Machine-learning estimates, not calculations

Compound, Space group, Case, Method, Remark, Result
β-Ga2O3, -, Mg_Ga-Te_O complex, surrogate HSE06, shallow levels aren't counted, +3/+1 ionization level above the VBM 1.37 eV
wurtzite AlN, P63mc, As substituting for N next to Mo substituting for Al, estimated HSE06, -, fixed-charge binding energy (q = -2) 1.1 eV
theta-Al2O3, C2/m, C on O's site next to N on O's site, surrogate HSE06, shallow levels aren't counted, transition level above valence band (+3/+2) 2.22 eV
diamond cubic Si, Fd-3m, "extra, interstitial H atom paired with a Li interstitial", ML-estimated HSE06, shallow levels aren't counted, E(+2/0) − E_VBM 0.09 eV
YOF, R-3m, "interstitial Pt diffusion, rhombohedral, charge +2", ML-r2SCAN, -, long-range migration barrier 2.2 eV
4H-SiC, -, complex of Sn substituting for C and S occupying one Si site at nearest-neighbour separation, ML-estimated HSE06, shallow levels aren't counted, transition level above valence band (+2/+1) 1.85 eV
A-La2O3, -, Cr_i-Ni_i pair, estimated HSE06, -, binding energy of the pair in charge state +3 0.01 eV
zincite (ZnO), -, In atom occupying a Zn site beside Ga in place of one O atom, ML-predicted HSE06, -, binding energy (positive if they attract) (Fermi level at the valence band's top) -1.26 eV
monoclinic HfO2, -, extra N atom between lattice sites with a single O vacancy as its nearest neighbour, ML-predicted HSE06, shallow levels aren't counted, ε(+3/+1) − E_V 1.59 eV
alpha-quartz SiO2, -, substitutional Cu on the Si site as a nearest neighbour of the O monovacancy, ML-HSE06, shallow levels aren't counted, depth of the +1/-1 level below the CBM 5.33 eV
InGaZnO4, P2/m, "Hf-on-Ga substitution and Nb on the Ga sublattice side by side, an ordered alloy", ML-predicted HSE06, -, binding energy of the pair in charge state +3 -0.39 eV
wurtzite GaN, -, 1NN complex of the Sc-on-Ga substitution with an extra N atom between lattice sites, ML-HSE06, -, Fermi-level-dependent binding energy at the valence band's top 0.26 eV
2H-MoS2, P63/mmc, one Ga atom in place of a host S atom next to Ti occupying one Mo site, ML-predicted HSE06, shallow levels aren't counted, distance of the +1/0 level below the conduction band 1.37 eV
Sc2O3, Ia-3, "sulfur migration by the vacancy mechanism, bixbyite, on O's site, paired with a vacancy of O, charge 0", estimated HSE06, -, energy barrier for diffusion (excluding formation) 3.02 eV
bulk 2H-WSe2, -, single Ba atom replacing W and Al occupying one W site side by side, ML-predicted HSE06, shallow levels aren't counted, ε(-1/-2) above the valence band maximum 0.79 eV
rock-salt MgO, -, Li-on-Mg substitution next to the O interstitial, ML-predicted HSE06, shallow levels aren't counted, transition level above valence band (+1/0) 0.86 eV
SnO, P4/nmm, "-1 state of H atom at an interstitial site, tetragonal", ML-estimated HSE06, -, migration barrier 0.53 eV
diamond-cubic Ge, Fd-3m, Li_i interstitial next to interstitial sodium, estimated HSE06, shallow levels aren't counted, thermodynamic +2/0 level above the valence band 0.62 eV
"Hf0.5Zr0.5O2 in hafnia's polar orthorhombic form, with Hf and Zr in alternate (001) planes", -, substitutional Lu on the Zr sublattice paired with a H interstitial, ML-predicted HSE06, shallow levels aren't counted, E_C − ε(+1/0) 5.12 eV
CaF2, Fm-3m, "0 state of Te_F with a neighbouring V_F, fluorite-type", ML-estimated r2SCAN, -, migration barrier 2.3 eV
AlAs, F-43m, "interstitial Ar atom with charge 0, zinc-blende", ML-r2SCAN, -, migration barrier 1.13 eV
tetragonal ZrO2, -, +6 state of W_int, ML-r2SCAN, -, activation energy for migration 2.92 eV
bixbyite In2O3, -, C substituting for O paired with Te in place of one O atom, ML-HSE06, -, binding energy of the +2 complex 0.9 eV
Y3Al5O12, Ia-3d, "Ru(i) with charge +4, garnet", ML-HSE06, -, migration barrier 1.5 eV